compound	symmetry	case	method	remark	result
Fm$\bar{3}$m Ca(110) on top of R$\bar{3}$c Al$_{2}$O$_{3}$(0001)	-	-	ML-r²SCAN+rVV10	this method failed a lab check	interfacial work of separation 2.1 J/m²
Pt$_{3}$Ge	Cmcm, no. 63	(130) facet	ML-r2SCAN	-	surface energy σ 1.4 J/m²
interface of La$_{0.5}$Bi$_{0.5}$Al$_{0.25}$Sc$_{0.75}$O$_{3}$ with Sr$_{0.5}$Pb$_{0.5}$TiO$_{3}$ on LaInO$_{3}$(001)	-	-	an ML model of a dielectric-dependent hybrid+SOC	this method failed a lab check	conduction band discontinuity ΔE$_{c}$ (positive if higher in the second layer) -0.9 eV
La$_{6}$Sc$_{2}$Mn$_{2}$InGe$_{8}$Pd$_{2}$	Pm, no. 6	-	ML-r2SCAN	-	bulk elastic modulus 77 GPa
LiFeSe$_{2}$	Cm, no. 8	migration of the Li interstitial, ion charge: 2, path: the easiest	ML-HSE06 on a learned potential's paths	-	migration barrier E$_{m}$ 0.2 eV
R$\bar{3}$m SrCN$_{2}$(11$\bar{2}$0) on top of R$\bar{3}$c Fe$_{2}$O$_{3}$(10$\bar{1}$1)	-	-	ML-r²SCAN+rVV10	this method failed a lab check	interfacial work of separation 1.3 J/m²
Ag$_{3}$TaTe$_{4}$	I$\bar{4}$2m, no. 121	(100) facet	ML-r²SCAN+rVV10	-	E$_{vac}$ − E$_{VBM}$ 5.3 eV
interface of BaSn$_{0.5}$Ti$_{0.5}$O$_{3}$ with SrZrO$_{3}$ on PrScO$_{3}$(001)	-	-	an ML model of a dielectric-dependent hybrid+SOC	this method failed a lab check	conduction band discontinuity ΔE$_{c}$ (positive if higher in the second layer) 0.9 eV
amorphous In81La19 oxide	-	-	ML-r²SCAN+rVV10	a learned potential made the glass	formation energy E$_{f}$ -2.1 eV atom⁻¹
interface of PbZrO$_{3}$ with KTa$_{0.25}$Sb$_{0.75}$O$_{3}$ on AgTaO$_{3}$(001)	-	-	an ML model of a dielectric-dependent hybrid+SOC	this method failed a lab check	valence band discontinuity ΔE$_{v}$ (positive if higher in the first layer) 1.5 eV
interface of InGaP (In fraction 0.5) with InAlP (In fraction 0.625) on GaAs(110)	-	-	ML-HSE06+SOC	this method failed a lab check	conduction band discontinuity ΔE$_{c}$ (positive if higher in the second layer) 0.0 eV
amorphous Si$_{0.69}$Mg$_{0.24}$Ti$_{0.07}$O$_{x}$	-	-	ML-r²SCAN with HSE06's shift	a learned potential made the glass; this method failed a lab check	estimated Tauc optical gap 4.6 eV
amorphous W41B47Nb12	-	-	ML-r2SCAN	a learned potential made the glass	volumetric mass density 13.1 g/cc
P$\bar{6}$2m TaN(10$\bar{1}$0) on top of Fm$\bar{3}$m Rb$_{2}$S(110), coincidence cell 2	-	-	ML-r²SCAN+rVV10	this method failed a lab check	interfacial work of separation 1.5 J/m²
amorphous La56Hf19Mg16Zr9 oxide	-	-	ML-r²SCAN with HSE06's shift	a learned potential made the glass; this method failed a lab check	estimated Tauc optical gap 5.3 eV
amorphous magnesium oxynitride (MgO$_{0.105}$N$_{0.596}$)	-	-	ML-r²SCAN+rVV10	a learned potential made the glass	Young's modulus of elasticity 105 GPa
Pb(001) deposited on KCl(110) (rock salt structure)	-	-	ML-r²SCAN+rVV10	this method failed a lab check	interfacial work of separation 0.2 J/m²
Fm-3m SrCl2(110) on Fm-3m MgO(100)	-	-	ML-r²SCAN+rVV10 with HSE06 band edges	-	valence band discontinuity ΔE$_{v}$ (positive if higher in the film) -1.0 eV
gold	P6$_{3}$/mmc, no. 194	dilute limit of Ge doping	ML-r2SCAN	-	heat of solution ΔH$_{sol}$ from the pure element 0.6 eV
amorphous P36Se64	-	-	ML-r²SCAN with HSE06's shift	a learned potential made the glass; this method failed a lab check	estimated Tauc optical gap 1.7 eV
P6$_{3}$/mmc Zn(0001) on top of R$\bar{3}$m CdCl$_{2}$(0001), coincidence cell 2	-	-	ML-r²SCAN+rVV10	this method failed a lab check	interfacial work of separation 0.2 J/m²
P4/nmm TaMoN(001) on P41212 SiO2(001)	-	-	ML-r²SCAN+rVV10 with HSE06 band edges	this method failed a lab check	n-type Schottky barrier height 2.9 eV
La$_{8}$Rh$_{2}$C	I$\bar{4}$3m, no. 217	(211) facet	ML-r2SCAN	-	surface energy σ 0.8 J/m²
SiAgPt$_{6}$	P4/mmm, no. 123	-	ML-r2SCAN	-	bulk elastic modulus 234 GPa